Calculated results with some random noise added

Task: estimate the approximate r2SCAN result for vacancy-mediated vanadium diffusion on the aluminum sublattice in aluminum.
Answer: migration barrier in all three dimensions 1.54 eV

Task: estimate the approximate HSE06 result for the complex formed by substitutional nitrogen on the oxygen site and substitutional calcium on the aluminum site in sapphire (alumina).
Answer: binding energy of the complex for neutral pair from neutral constituents (> 0 is attractive) 1.4 eV

Q: What does approximate r2SCAN give for nitrogen interstitial migration in α-quartz silica (charge state -1) (remark: The lowest form's or the saddle's largest moves, in the smaller cell and then in HSE06, add up to over 0.8 Å, so HSE06's value is less sure)?
A: The migration barrier in all three dimensions is 1.69 eV.

Q: What does approximate HSE06 give for the complex formed by the oxygen interstitial and substitutional boron on the silicon site in 4H-silicon carbide (remark: B_Si–O_i can rearrange into a lower defect)?
A: The binding energy of the complex for B_Si⁻ + Oᵢ⁺ ⇌ (B_Si-Oᵢ)⁰ (> 0 is attractive) is 2.08 eV.

Q: What does approximate HSE06 give for the complex formed by the nickel interstitial and sulfur at a substitutional site in silicon?
A: The binding energy of the complex for S_Si²⁺ + Niᵢ⁰ ⇌ (S_Si-Niᵢ)²⁺ (> 0 is attractive) is 0.05 eV.

Task: estimate the approximate HSE06 result for the complex formed by substitutional titanium on the hafnium site and substitutional carbon on the oxygen site in HZO in Pc (ordered mixed crystal).
Answer: binding energy of the complex for C_O²⁺ + Ti_Hf⁰ ⇌ (C_O-Ti_Hf)²⁺ (> 0 is attractive) 1.99 eV

Q: What does approximate HSE06 give for the complex formed by carbon at a substitutional site and carbon at a substitutional site in germanium?
A: The binding energy of the complex for C_Ge⁰ + C_Ge⁰ ⇌ (C_Ge-C_Ge)⁰ (> 0 is attractive) is -1.26 eV.

Task: estimate the approximate HSE06 result for Be on Al's site next to Ge on Al's site in wurtzite AlN in P63mc.
Answer: (+/0) thermodynamic transition level above the valence band edge -0.03 eV